# Approximate values from a learned model for known or invented materials

Calculations on a neutral Mg vacancy in MgO in Fm-3m (Mg-rich) with ML-r2SCAN+U yield an E_f of 9.48 eV.

Calculations on a neutral O monovacancy in B2 Mg1 O6 Zr1 in R-3 (μ_O at the O-rich limit) with ML-DFT-r2SCAN yield an E_f of 6.90 eV.

With ML-r2SCAN+rVV10, we obtain for a neutral I vacancy in C24H18Cu2I2N4O3 in C2 (I-rich) an E_f of 2.42 eV.

Calculations on a neutral Te monovacancy in Pt1 Te4 in P21/c (μ_Te at the Te-rich limit) with ML-r2SCAN+D4 yield an E_f of 0.79 eV.

Calculations on a neutral Zr vacancy in LaY2Zr4Zn2P5 in P21/m (Zr-rich) with ML-DFT-r2SCAN yield an E_f of 2.98 eV.

Calculations on a neutral Ca monovacancy in Al2 Ca1 Ga3 in P6/mmm (μ_Ca at the Ca-rich limit) with ML-DFT-PBEsol yield an E_f of 2.13 eV.

With ML-DFT-HSE06, we obtain for a neutral O monovacancy in Ca1 Na1 O4 V1 in Cmcm (μ_O at the O-rich limit) an E_f of 5.44 eV.

With ML-DFT-r2SCAN, we obtain for a neutral Cu vacancy in LaAuCu in P63mc (Cu-rich) an E_f of 0.36 eV.

With ML-DFT-r2SCAN, we obtain for a neutral Ba monovacancy in Au5 Ba2 Ga1 Pt2 in Ibam (μ_Ba at the Ba-rich limit) an E_f of 3.76 eV.

With ML-r2SCAN+U, we obtain for a neutral O vacancy in Cr2GeO5 in P-1 (O-rich) an E_f of 4.24 eV.

Calculations on a neutral O monovacancy in Al4 B2 O9 in C2/m (μ_O at the O-rich limit) with ML-DFT-HSE06 yield an E_f of 6.43 eV.

Calculations on a neutral K monovacancy in Ge5 K3 Nb3 O25 Rb2 Ta2 in P1 (μ_K at the K-rich limit) with ML-r2SCAN+rVV10 yield an E_f of 5.28 eV.

With ML-r2SCAN+rVV10, we obtain for a neutral Mg monovacancy in Hg1 Mg3 Te4 in P-4m2 (μ_Mg at the Mg-rich limit) an E_f of 3.96 eV.

With ML-DFT-r2SCAN, we obtain for a neutral Li monovacancy in As1 Li1 O4 Sr1 in P61 (μ_Li at the Li-rich limit) an E_f of 5.78 eV.

Calculations on a neutral Se monovacancy in Ac2 Se1 Te1 in R-3m (μ_Se at the Se-rich limit) with ML-r2SCAN+rVV10 yield an E_f of 5.19 eV.

Calculations on a neutral O monovacancy in K1 Nb1 O6 Te1 in Imma (μ_O at the O-rich limit) with ML-DFT-HSE06 yield an E_f of 2.24 eV.

With ML-DFT-r2SCAN, we obtain for a neutral O vacancy in Ga7YO12 in P-1 (O-rich) an E_f of 4.33 eV.

With ML-DFT-r2SCAN, we obtain for a neutral Al monovacancy in Al1 Ca1 Sn1 in P63/mmc (μ_Al at the Al-rich limit) an E_f of 0.54 eV.

With ML-r2SCAN+rVV10, we obtain for a neutral Zn vacancy in Mg3ZnSe4 in P-43m (Zn-rich) an E_f of 4.53 eV.

Calculations on a neutral Sn monovacancy in Pt2 Sn1 Zn2 in P4/mmm (μ_Sn at the Sn-rich limit) with ML-DFT-r2SCAN yield an E_f of 0.96 eV.

With ML-r2SCAN+rVV10, we obtain for a neutral S monovacancy in Al1 La1 Na2 S4 in I-42m (μ_S at the S-rich limit) an E_f of 4.16 eV.

With ML-r2SCAN+rVV10, we obtain for a neutral Th monovacancy in S1 Se4 Tc3 Th8 in R-3m (μ_Th at the Th-rich limit) an E_f of 3.11 eV.

Calculations on a neutral La monovacancy in Fe1 La2 O4 in I4/mmm (μ_La at the La-rich limit) with ML-r2SCAN+U yield an E_f of 6.29 eV.

With ML-DFT-r2SCAN, we obtain for a neutral N monovacancy in Fe1 N32 Zr31 in Pm-3m (μ_N at the N-rich limit) an E_f of 1.29 eV.

Calculations on a neutral Se monovacancy in La1 Rh1 Se1 in P213 (μ_Se at the Se-rich limit) with ML-r2SCAN+rVV10 yield an E_f of 3.90 eV.

With ML-DFT-r2SCAN, we obtain for a neutral Sm vacancy in Sm8Zn10Co4Rh3 in P-4m2 (Sm-rich) an E_f of 2.63 eV.

Calculations on a neutral O monovacancy in Co1 O8 P2 V1 in P21/m (μ_O at the O-rich limit) with ML-r2SCAN+U yield an E_f of 3.34 eV.

With ML-DFT-r2SCAN, we obtain for a neutral Pd monovacancy in Mg5 Pd4 Zn4 in I4/m (μ_Pd at the Pd-rich limit) an E_f of 1.68 eV.

With ML-DFT-r2SCAN, we obtain for a neutral Au monovacancy in Au1 Ge1 P1 in P213 (μ_Au at the Au-rich limit) an E_f of 2.11 eV.

With ML-DFT-r2SCAN, we obtain for a neutral Zr vacancy in Zr4P3N in R-3m (Zr-rich) an E_f of 2.69 eV.

Calculations on a neutral S vacancy in TlC3H2S in P-1 (S-rich) with ML-DFT-HSE06 yield an E_f of 1.33 eV.

Calculations on a neutral Ga monovacancy in Ga2 Li2 S3 Se1 in C2 (μ_Ga at the Ga-rich limit) with ML-DFT-r2SCAN yield an E_f of 5.12 eV.